At the ML-r2SCAN+rVV10 level, tantalum niobium barium oxide glass (Nb/(Ta+Nb+Ba) = 0.18, Ba/(Ta+Nb+Ba) = 0.16) (remark: a learned potential made the glass) shows a Young's modulus of 74 GPa.
At the ML-r2SCAN+rVV10 level, zinc aluminum germanium oxide glass (Zn0.77Al0.18Ge0.05O1.14) (remark: a learned potential made the glass) shows a Young's modulus of 94 GPa.
According to ML-r2SCAN+rVV10, In-S-Te-Ge glass (22 at.% S, 16 at.% Te and 14 at.% Ge, balance In) (remark: a learned potential made the glass) has a Young's modulus of 39.3 GPa.
At the ML-r2SCAN+rVV10 level, amorphous Ge7Se82Te11 (remark: a learned potential made the glass) shows a Young's modulus of 13.0 GPa.
At the ML-r2SCAN+rVV10 level, yttrium aluminum titanium oxide glass (Al/(Y+Al+Ti) = 0.23, Ti/(Y+Al+Ti) = 0.05) (remark: a learned potential made the glass) shows a Young's modulus of 117 GPa.
According to ML-r2SCAN+rVV10, Se-S-Si glass (13 at.% S and 12 at.% Si, balance Se) (remark: a learned potential made the glass) has a Young's modulus of 11.2 GPa.
According to ML-r2SCAN+rVV10, ITZO glass (Zn:Sn:In = 41:38:21) (remark: a learned potential made the glass) has a Young's modulus of 113 GPa.
At the ML-r2SCAN+rVV10 level, C-Fe-Si glass (25 at.% Fe and 22 at.% Si, balance C, 2.629 g/cc) (remark: a learned potential made the glass) shows a Young's modulus of 242 GPa.
At the ML-r²SCAN level, glassy Co-Fe-Ta (11 at.% Fe and 8 at.% Ta, balance Co) (remark: a learned potential made the glass; the modulus is about 15% above a fully relaxed glass's) shows a Young's modulus of 164 GPa.
At the ML-r2SCAN+rVV10 level, magnesium tellurium indium oxide glass (Te/(Mg+Te+In) = 0.3, In/(Mg+Te+In) = 0.13) (remark: a learned potential made the glass) shows a Young's modulus of 87 GPa.
According to ML-r2SCAN+rVV10, titanium phosphorus germanium oxide glass (Ti0.87P0.09Ge0.04O2.045) (remark: a learned potential made the glass) has a Young's modulus of 107 GPa.
According to ML-r2SCAN+rVV10, SiScON glass (25.1 at.% Si, 17.4 at.% Sc, 20.1 at.% O and 37.4 at.% N) (remark: a learned potential made the glass) has a Young's modulus of 163 GPa.
According to ML-r2SCAN+rVV10, magnesium silicon hafnium oxide glass (Si/(Mg+Si+Hf) = 0.28, Hf/(Mg+Si+Hf) = 0.16) (remark: a learned potential made the glass) has a Young's modulus of 117 GPa.
According to ML-r2SCAN+rVV10, amorphous As5Si29Se66 (remark: a learned potential made the glass) has a Young's modulus of 12.7 GPa.
According to ML-r2SCAN+rVV10, aluminum titanium strontium oxide glass (Ti/(Al+Ti+Sr) = 0.32, Sr/(Al+Ti+Sr) = 0.15) (remark: a learned potential made the glass) has a Young's modulus of 110 GPa.
At the ML-r2SCAN+rVV10 level, PAlBON glass (22.8 at.% P, 10.9 at.% Al, 2.5 at.% B, 37 at.% O and 26.8 at.% N) (remark: a learned potential made the glass) shows a Young's modulus of 127 GPa.
At the ML-r2SCAN+rVV10 level, tin zinc lanthanum oxide glass (Zn/(Sn+Zn+La) = 0.32, La/(Sn+Zn+La) = 0.3) (remark: a learned potential made the glass) shows a Young's modulus of 99 GPa.
At the ML-r2SCAN+rVV10 level, amorphous Ga61C25H11O3 at 1.994 g/cm³ (remark: a learned potential made the glass) shows a Young's modulus of 104 GPa.
According to ML-r2SCAN+rVV10, lanthanum tantalum yttrium hafnium oxide glass (Ta/(La+Ta+Y+Hf) = 0.2, Y/(La+Ta+Y+Hf) = 0.19, Hf/(La+Ta+Y+Hf) = 0.11) (remark: a learned potential made the glass) has a Young's modulus of 95 GPa.
At the ML-r2SCAN+rVV10 level, amorphous Ta60Zr21La19 oxide (remark: a learned potential made the glass) shows a Young's modulus of 97 GPa.
According to ML-r²SCAN, glassy Mo-Zr-Y-Si (20 at.% Zr, 11 at.% Y and 10 at.% Si, balance Mo) (remark: a learned potential made the glass; the modulus is about 15% above a fully relaxed glass's) has a Young's modulus of 112 GPa.
At the ML-r2SCAN+rVV10 level, amorphous Ge27Ni50Sb23 (remark: a learned potential made the glass) shows a Young's modulus of 72 GPa.
At the ML-r2SCAN+rVV10 level, amorphous Si58Y42 oxide (remark: a learned potential made the glass) shows a Young's modulus of 88 GPa.
At the ML-r²SCAN level, glassy Ta-Zr-B (36 at.% Zr and 19 at.% B, balance Ta) (remark: a learned potential made the glass; the modulus is about 15% above a fully relaxed glass's) shows a Young's modulus of 122 GPa.
According to ML-r2SCAN+rVV10, Se-Ag-As glass (23 at.% Ag and 10 at.% As, balance Se) (remark: a learned potential made the glass) has a Young's modulus of 25.4 GPa.
According to ML-r2SCAN+rVV10, amorphous W80B12Mg8 oxide (remark: a learned potential made the glass) has a Young's modulus of 38.5 GPa.
At the ML-r2SCAN+rVV10 level, SiAlCaON glass (23.3 at.% Si, 17.1 at.% Al, 1.2 at.% Ca, 28 at.% O and 30.3 at.% N) (remark: a learned potential made the glass) shows a Young's modulus of 178 GPa.
At the ML-r2SCAN+rVV10 level, tantalum niobium lanthanum oxide glass (Nb/(Ta+Nb+La) = 0.29, La/(Ta+Nb+La) = 0.15) (remark: a learned potential made the glass) shows a Young's modulus of 79 GPa.
According to ML-r2SCAN+rVV10, Si0.224B0.776:H glass (33 at.% H, 2.351 g/cc) (remark: a learned potential made the glass) has a Young's modulus of 213 GPa.
At the ML-r2SCAN+rVV10 level, indium silicon oxide glass (In0.96Si0.04O1.52) (remark: a learned potential made the glass) shows a Young's modulus of 107 GPa.
According to ML-r2SCAN+rVV10, amorphous Zr77Lu23 oxide (remark: a learned potential made the glass) has a Young's modulus of 135 GPa.
According to ML-r²SCAN, glassy Fe-Co-Ni-B (26 at.% Co, 21 at.% Ni and 15 at.% B, balance Fe) (remark: a learned potential made the glass; the modulus is about 15% above a fully relaxed glass's) has a Young's modulus of 155 GPa.